## Mg3Zr2 in R-3m
ML-DFT (r2SCAN) results
predicted energy band gap: 0.00 eV

## Y4Ga2Cu3Ag3S4O8 in P-1, (101) surface, from the bulk band edges
ML-DFT (r2SCAN) results
IP: 4.65 eV

## Al3O4F in Cc
ML-DFT (r2SCAN) results
shear modulus: 129 GPa

## Sc4Si2PSe in P2/m
ML-DFT (r2SCAN) results
predicted energy band gap: 0.00 eV

## PdSi in Immm, (103) surface
ML-DFT (PBEsol) results
vacuum work function: 4.82 eV

## Sc5ThP4 in C2/m
ML-DFT (r2SCAN) results
K_0: 92 GPa

## Ba2MgBiSb in Cmc2_1, Al-for-Mg substitution
ML-r²SCAN+rVV10 with HSE06 band edges results
remark: further charges may be stable
charge-state transition level (+/0) referenced to the VBM: 1.12 eV

## ordered Zn0.5Cd0.5Se0.5S0.5 in C2
ML-DFT (r2SCAN) results
Tr(κ_L)/3 of the isotopically pure material at 300 K (BTE, r2SCAN functional): 7.2 W/(m·K)

## CdZn3Se4 in P63mc
ML-G0W0 with spin-orbit coupling results
predicted energy band gap: 2.33 eV

## VSn2 in I4/m
ML-DFT (r2SCAN) results
electrical resistivity at 300 K: 87 μΩ cm

## Be2(BO3)(OH)·H2O in P1
ML-r²SCAN and r²SCAN+rVV10 results
electronic part of the relative permittivity (ε_el): 2.46

## K4CdSbP in R3m, temperature: 300
ML-DFT (r2SCAN) results
Tr(κ_L)/3 of the isotopically pure material at 300 K (BTE, r2SCAN functional): 0.73 W/(m·K)

## amorphous Sc0.57Si0.37Al0.06O1.69
ML-hybrid DFT (HSE06) results
remark: a learned potential made the glass
predicted band gap including tail states: 5.49 eV

## Tl2InAsS4 in P4/nbm, temperature: 300
ML-r²SCAN+rVV10 results
Tr(κ_L)/3 of the isotopically pure material at 300 K (BTE, r2SCAN functional): 0.48 W/(m·K)

## Sr2CrSiO6 in I4/m
ML-r²SCAN+U and HSE06 results
static dielectric constant ε_0: 31.3

## Sr3Mg2Cu2As4 in P-3m1, Li-for-Mg substitution
ML-hybrid DFT (HSE06) results
remark: further charges may be stable
charge-state transition level (0/-) referenced to the VBM: 0.01 eV

## monoclinic Ni3Sn4(001) deposited on orthorhombic GeS(100)
ML-r²SCAN+rVV10 with HSE06 band edges results
remark: this method failed a lab check
n-type Schottky barrier: 0.87 eV

## amorphous Si44Ta32Ti24 oxide
ML-DFT (r2SCAN) results
remark: a learned potential made the glass
dielectric constant κ (static): 10.2

## TlPrMo2O8 in P4/nnc, (100) surface, from the bulk band edges
ML-DFT (r2SCAN) results
remark: 4f levels left out
IP: 7.60 eV

## Cs4Cd3Sn5As7P3 in P-1, As vacancy, under the most favorable growth conditions for the defect
ML-r²SCAN with HSE06 band edges results
remark: further charges may be stable
E_form (E_F at midgap): 1.04 eV

## amorphous Ge0.58Si0.34Ti0.08Ox
ML-r²SCAN+rVV10 results
remark: a learned potential made the glass
formation energy E_f: -2.26 eV/atom

## Y2Sc2GaBiC in P-62m
ML-DFT (r2SCAN) results
E_f: -0.80 eV/atom

## CuBS2 in I-42d, Ga on B's site, in the growth that favours it most
ML-r²SCAN with HSE06 band edges results
remark: further charges may be stable
E_form (E_F at midgap): 0.49 eV

## ordered Cd0.5Zn0.5Te in P-4m2, Cd-on-Zn antisite defect, under the most favorable growth conditions for the defect
ML-r²SCAN+rVV10 with HSE06 band edges results
remark: further charges may be stable
E_form (E_F at midgap): -0.02 eV